Estimates for ideal, clean interfaces

* P42/mnm CoGa3(100) on P63/mmc Be(0001): ML-r2SCAN+rVV10 interfacial work of separation 2.2 J/m²
* hexagonal CaIn<sub>2</sub>P<sub>2</sub>(0001)/tetragonal MgH<sub>2</sub>(101): ML-r2SCAN+rVV10 interfacial work of separation 0.9 J/m²
* cubic NaF(100)/tetragonal AgAlS<sub>2</sub>(110): ML-r2SCAN+rVV10 interfacial work of separation 0.4 J/m²
* cubic NbO(100)/orthorhombic Sr<sub>3</sub>Sn<sub>2</sub>O<sub>7</sub>(100): ML-r2SCAN+rVV10 (remark: this method failed a lab check: work of separation) interfacial work of separation 2.3 J/m²
* orthorhombic RuB<sub>2</sub>(001)/cubic CuI(100): ML-r2SCAN+rVV10 (remark: this method failed a lab check: work of separation) interfacial work of separation 1.7 J/m²
* monoclinic Zn<sub>3</sub>Mo<sub>2</sub>O<sub>9</sub>(001)/orthorhombic Ag<sub>2</sub>BaSnS<sub>4</sub>(010): ML-r2SCAN+rVV10 interfacial work of separation 1 J/m²
* hexagonal Ti<sub>2</sub>InN(0001)/tetragonal MgF<sub>2</sub>(101): ML-r2SCAN+rVV10 (remark: this method failed a lab check: work of separation) interfacial work of separation 1.2 J/m²
* tetragonal MnIr(110)/hexagonal ZrNi<sub>3</sub>(10-10): ML-r2SCAN+rVV10 interfacial work of separation 4.7 J/m²
* tetragonal RuO<sub>2</sub>(110)/trigonal Ni<sub>2</sub>In<sub>3</sub>(01-11): ML-r2SCAN+rVV10 interfacial work of separation 1.9 J/m²
* P-3m1 ZrTe2(0001) on I-42m Ag2BaGeS4(100): ML-r2SCAN+rVV10 (remark: this method failed a lab check: work of separation) interfacial work of separation 0.3 J/m²
* Pmmn Cu3Al(001) on Fm-3m NdSe(100): ML-r2SCAN+rVV10 interfacial work of separation 1.7 J/m²
* cubic Cu(100)/monoclinic Y<sub>2</sub>Si<sub>2</sub>O<sub>7</sub>(110): ML-r2SCAN+rVV10 (remark: this method failed a lab check: work of separation) interfacial work of separation 1 J/m²